Estimated by a model fitted to DFT

- wurtzite AlN (P63mc), Fe on Al's site next to interstitial N: ML-HSE06 hybrid DFT (remark: shallow levels aren't counted) transition level ε(-4/-2) measured from the VBM 5.43 eV
- monoclinic HfO2 (P21/c), Ba on Hf's site next to La on Hf's site: ML-predicted HSE06 hybrid DFT (remark: shallow levels aren't counted) transition level ε(0/+1) measured from the VBM 0.48 eV
- α-Al₂O₃, rhenium–boron defect pair (ReAl–BAl): estimated HSE06 hybrid DFT (remark: shallow levels aren't counted) transition level ε(+1/+2) measured from the VBM 3.11 eV
- beta-N₄Si₃ (P6₃/m), vacancy–potassium defect pair (VSi–KSi): estimated HSE06 hybrid DFT (remark: shallow levels aren't counted) transition level ε(0/+1) measured from the VBM 0.91 eV